Estimates, from a fitted model

# ML-estimated T_m [kelvins]; ML-estimated bulk modulus B [GPa]; ML-estimated volume per atom [Å³]; ML-estimated Debye temperature Θ_D [K]; ML-estimated CTE [10⁻⁶/K]
Rb$_2$Si$_2$BS$_2$N$_3$: 1127, 38.1, 19.44, 310, 18.3
GdIr: 2007, 115, 20.5, 210, 9.0
Si2Ru: 1839, 199, 13.81, 600, 7.2
P$_2$Se: 680, 14.1, 24.9, 210, 17.1
Ga2CoSe4: 1287, 44.3, 23.3, 240, 10.3
In0.4635Ga0.4635Te: 975, 26.2, 29.7, 170, 18.2
EuYb$_{3}$As$_{4}$: 1867, 73, 24.4, 220, 13.0
PtY$_{2}$Rb$_{2}$Cl$_{12}$: 777, 13.6, 28.8, 160, 31.7
Sr4Si13O30: 1652, 121, 12.07, 610, 6.1
Se$_3$O$_8$: 349, 16.6, 15.83, 210, 31.9
Fe$_{1.906}$O$_3$P$_{0.0521}$V$_{0.0045}$: 1700, 201, 10.25, 560, 9.6
SrNi2: 1239, 83, 17.09, 250, 15.5
NiIr$_{0.2}$Hg$_{0.8}$: 1126, 139, 14.98, 220, 14.2
Ru$_2$CoSb: 1624, 221, 14.30, 340, 10.5
RbPbF3 (Pm-3m): 923, 36.5, 21.1, 200, 18.9
Mg2Cr: 1153, 54, 18.72, 390, 19.5
EuHgGeS$_4$: 1170, 41.4, 24.2, 210, 12.0
Rb8GeO6: 970, 31.6, 22.7, 200, 26.4
AlHCl$_2$: 439, 14.8, 20.1, 270, 26.1